La6Nb2Cu6As3WO6 (Pm) by ML-r2SCAN => minimum principal-axis bare plasma energy ħω_p,min 0.34 eV
Ni5Ge3 (Pbam) by ML-r2SCAN => minimum principal-axis bare plasma energy ħω_p,min 3.18 eV
Hf3Ti (Pmmn) by ML-r2SCAN => minimum principal-axis bare plasma energy ħω_p,min 3.57 eV
La5AgAl4 (P4/mmm) by ML-r2SCAN => minimum principal-axis bare plasma energy ħω_p,min 1.97 eV
Hf3PdGa3Ge2 (P-62m) by ML-r2SCAN => minimum principal-axis bare plasma energy ħω_p,min 2.63 eV
MnCu2Al3 (P4/mmm) by ML-r2SCAN => minimum principal-axis bare plasma energy ħω_p,min 4.50 eV
Sr2Li2MgAl21Au2 (I4/mmm) by ML-r2SCAN => minimum principal-axis bare plasma energy ħω_p,min 3.02 eV
LaCo4Sn2In4 (I-42m) by ML-r2SCAN => minimum principal-axis bare plasma energy ħω_p,min 1.29 eV
Hf3Cl2Al7 (R-3m) by ML-r2SCAN => minimum principal-axis bare plasma energy ħω_p,min 1.86 eV
Y6RhAl2 (P-62m) by ML-r2SCAN => minimum principal-axis bare plasma energy ħω_p,min 1.56 eV
Ge15As3Se4S8 (I4/mmm) by ML-r²SCAN+rVV10 => minimum principal-axis bare plasma energy ħω_p,min 1.81 eV
Sc6PdSb2 (P-62m) by ML-r2SCAN => minimum principal-axis bare plasma energy ħω_p,min 1.46 eV
Ti4AgAlC2 (P63/mmc) by ML-r2SCAN => minimum principal-axis bare plasma energy ħω_p,min 1.91 eV
Fe3S3Si2 (Pmmm) by ML-r2SCAN => minimum principal-axis bare plasma energy ħω_p,min 1.30 eV
Si2Pt4Zn3Sb (P-4m2) by ML-r2SCAN => minimum principal-axis bare plasma energy ħω_p,min 3.40 eV
Zr8Sc8Ti7FeOs24 (P4/n) by ML-r2SCAN => minimum principal-axis bare plasma energy ħω_p,min 3.24 eV
CrAl2 (P4/mmm) by ML-r2SCAN => minimum principal-axis bare plasma energy ħω_p,min 2.45 eV
Sc2Ag2Zn (Immm) by ML-r2SCAN => minimum principal-axis bare plasma energy ħω_p,min 3.27 eV
Ba4Zn2Ag3SnRh6 (P1) by ML-r2SCAN => minimum principal-axis bare plasma energy ħω_p,min 1.71 eV
TaNbAl2Co3Ni3 (Amm2) by ML-r2SCAN => minimum principal-axis bare plasma energy ħω_p,min 1.80 eV
HfCu12 (I4/mmm) by ML-r2SCAN => minimum principal-axis bare plasma energy ħω_p,min 4.58 eV
Y16S15 (R-3m) by ML-r2SCAN => minimum principal-axis bare plasma energy ħω_p,min 3.18 eV
CaMg6Ga2 (I4/mmm) by ML-r2SCAN => minimum principal-axis bare plasma energy ħω_p,min 5.07 eV
Y4Pd3Mg (Pm) by ML-r2SCAN => minimum principal-axis bare plasma energy ħω_p,min 2.32 eV